At the ML-DFT (r2SCAN) level, GdPdO2 (R-3m) (at 300 K) shows a percent of heat-carrying phonon scattering due to four-phonon processes of 12.8.

According to ML-HSE06 with spin–orbit coupling, the In<sub>0.9375</sub>Al<sub>0.0625</sub>P–In<sub>0.9375</sub>Al<sub>0.0625</sub>As<sub>0.25</sub>P<sub>0.75</sub> heterointerface on InP(001) has an estimated energy gap of In<sub>0.9375</sub>Al<sub>0.0625</sub>P of 1.48 eV.